Machine-learning estimates, not calculations

ML-predicted r2SCAN+rVV10 run on cubic YZn(111) on top of trigonal GeO₂(101̄0) (remark: this method failed a lab check: work of separation) finished: W_sep = 3.7 J/m^2